Provenance: each value below was estimated by a machine-learned model emulating the named method, and none was calculated or measured. Some random noise has been added.

At the ML-predicted r²SCAN level, the work of separation after relaxation for TaN-terminated Ta<sub>2</sub>N(11-21) covered first with 0.38 ML of S and then with TiAl(101) (remark: not checked against measurements) is 1.19 J/m^2.
The ML-predicted HSE functional places the binding energy (positive if they attract) (between neutral defects) for a strontium substitutional on gallium adjacent to a vanadium interstitial defect in gallium phosphide GaP at 2.49 eV.
With the ML-predicted HSE functional, the binding energy E<sub>b</sub> (energy released on pairing) for neutral pair from neutral constituents for a complex of tungsten replacing silicon and calcium replacing germanium in zinc-blende Si<sub>0.5</sub>Ge<sub>0.5</sub> (F-43m, atomically ordered alloy) works out to 2.2 eV.
Using ML-predicted HSE, we find that the E<sub>b</sub> for neutral pair from neutral constituents (positive = bound) for a pair made of hydrogen incorporated on the nitrogen sublattice and platinum incorporated on the gallium sublattice in alpha-GaN is 3.2 eV.
System: the (S_i–V_O) defect complex in cubic In2O3; functional: ML-predicted HSE; binding energy of the complex (energy released on pairing) for neutral pair from neutral constituents: 4.7 eV.
Turning to the defect in elemental silicon-I made by adding the Ni interstitial to a monovacancy with three Sn substituted in its first shell, the ML-predicted HSE interstitial detachment energy (cost of moving the added interstitial far from the cluster, all species neutral) amounts to 1.7 eV.
The ML-predicted HSE functional places the binding energy for neutral defects (energy cost of separating the pair) for Au at the Ge position paired with an interstitial Ta atom in zincblende Si0.5Ge0.5 (long-range-ordered alloy) at 1.72 eV.
Our ML-predicted HSE estimate of the full dissociation energy (cost of separating the cluster into a vacancy and individual dopants, all neutral) for a vacancy with one Al and one C on neighbouring lattice sites in Si is about 1.6 eV.
For Au at an interstitial site added to a vacancy with four S on neighbouring lattice sites in Si-I, the ML-predicted HSE incremental binding energy (separate cluster and interstitial minus the combined complex, all neutral) is about 1.6 eV.
Method: ML-predicted HSE; property: binding energy of the complex (neutral pair from neutral constituents, positive if bound); structure: Sb on O's site next to interstitial O in wurtzite BeO (P63mc); value: about 4.00 eV.
